Estimated by a model fitted to DFT

Within ML-r2SCAN+rVV10, Cr5B3(112) [I4/mcm]/WP2(010) [Cmc2_1] is found to have a work of separation of 3.7 J/m².
ZrTe3(001) [P2_1/m]/ScAl3(111) [Pm-3m] was studied in ML-r2SCAN+rVV10, where its work of separation equals 0.9 J/m².